## TlCeSe2Cl (space group P21/m)
ML-r2SCAN+rVV10 shifted to the HSE06 gap results
589 nm absorption coefficient due to k-conserving transitions: 10.2 per μm

## C10H20Ti4O4S (space group P-1)
ML-r2SCAN+rVV10 shifted to the HSE06 gap results
589 nm absorption coefficient due to k-conserving transitions: 0.0 per μm

## Ca6La2Mg3Zn3As10 (space group C2)
ML-r2SCAN shifted to the HSE06 gap results
589 nm absorption coefficient due to k-conserving transitions: 5.6 per μm

## ScInFeF6 (space group C2)
ML-r2SCAN+U shifted to the HSE06 gap results
589 nm absorption coefficient due to k-conserving transitions: 0.0 per μm